Machine-learning estimates, not calculations

When Sc$_{5}$Ge$_{3}$(0001) [P6$_{3}$/mcm] covered by Ni$_{3}$N(0001) [P6$_{3}$22] is calculated with surrogate r2SCAN+rVV10, the work of separation (WoS) is 3.9 J/m^2.

We ran surrogate r2SCAN+rVV10 on K$_{2}$PdCl$_{6}$(111) [Fm-3m] covered by VNi$_{3}$(001) [I4/mmm] (remark: this method failed a lab check: work of separation) and found that its work of separation (WoS) is 1.9 J/m^2.